Estimates for ideal, clean interfaces

At the estimated r2SCAN+rVV10 level, F-43m Li2AgSb(110) on Pm-3m RbAu(110) shows a work per unit area to separate the interface into two free surfaces of 0.75 J m⁻².
According to estimated r2SCAN+rVV10, TiAl(101) on Ga2O3(010) (β-gallia structure) (remark: this method failed a lab check: a work of adhesion's change between two substrates) has a reversible work per unit area to separate the interface into two free surfaces of 3.07 J m⁻².
According to estimated r2SCAN+rVV10, Pm-3m VRh3(110) on P63/mmc Zr(10-10) has a work per unit area to separate the interface into two free surfaces of 5.62 J m⁻².
At the estimated r2SCAN+rVV10 level, FeNi(001) on top of FeSi(110) (remark: this method failed a lab check: work of separation) shows a work per unit area to separate the interface into two free surfaces of 4.2 J m⁻².